Estimated by a model fitted to DFT

At the ML-r2SCAN+rVV10 level, WC-type ZrTe(11$\bar{2}$0) on top of anti-Ruddlesden–Popper Ca$_{4}$Bi$_{2}$O(001) (remark: this method failed a lab check: work of separation) shows a work of separation of 0.57 J/m².
At the ML-r2SCAN+rVV10 level, P4/mmm FePd(101) on F-43m VFeSb(110) (remark: this method failed a lab check: work of separation) shows a work of separation of 2.99 J/m².
According to ML-r2SCAN+rVV10, orthorhombic IrGe(101) on top of rhombohedral HgIn(01$\bar{1}$2) has a work of separation of 1.82 J/m².
According to ML-r2SCAN+rVV10, tetragonal GeO$_{2}$(100) on top of SiO$_{2}$(110) [I$\bar{4}$2d] has a work of separation of 1.3 J/m².